Learned estimates of DFT results for possibly hypothetical materials

With ML-HSE06, we obtain for In16Ga16O47S (space group Imm2) a formation energy per atom of -1.74 eV per atom.